crystal, space group, system, functional, result
TiNF, P21/c, -, ML-r²SCAN, "average LTC at 300 K excluding isotope scattering, from r2SCAN Boltzmann transport calculations 7.0 W m-1 K-1"
RbUTiO5, C2/c, at 300 K, ML-r²SCAN, κ_L (isotopically pure) 3.4 W m-1 K-1
Zn3WN4, Pmn21, -, ML-r²SCAN, "average LTC at 300 K excluding isotope scattering, from r2SCAN Boltzmann transport calculations 40 W m-1 K-1"
GdTlSO2, P1, at 300 K, ML-r²SCAN, κ_L (isotopically pure) 1.71 W m-1 K-1
Be3MgGe4O12, R-3, temperature: 300, ML-r²SCAN, "average LTC at 300 K excluding isotope scattering, from r2SCAN Boltzmann transport calculations 18.6 W m-1 K-1"
Mn2ZnCaO6, C2/c, -, ML-r²SCAN, "average LTC at 300 K excluding isotope scattering, from r2SCAN Boltzmann transport calculations 7.0 W m-1 K-1"
Zr3Pd4Sb4, I-42m, at 300 K, ML-r²SCAN, κ_L (isotopically pure) 8.1 W m-1 K-1
MoO3, Pbcm, -, ML-r²SCAN, "average LTC at 300 K excluding isotope scattering, from r2SCAN Boltzmann transport calculations 6.9 W m-1 K-1"
OsGe, P213, temperature: 300, ML-r²SCAN+rVV10, "average LTC at 300 K excluding isotope scattering, from r2SCAN Boltzmann transport calculations 9.0 W m-1 K-1"
LaBO3, Pnma, temperature: 300, ML-r²SCAN, "average LTC at 300 K excluding isotope scattering, from r2SCAN Boltzmann transport calculations 4.1 W m-1 K-1"
LaSi3N5, P212121, for T = 300 K, ML-r²SCAN, κ_L (isotopically pure) 8.2 W m-1 K-1
Rb19PaSb2Mo3P12, Pna21, -, ML-r²SCAN, "average LTC at 300 K excluding isotope scattering, from r2SCAN Boltzmann transport calculations 0.35 W m-1 K-1"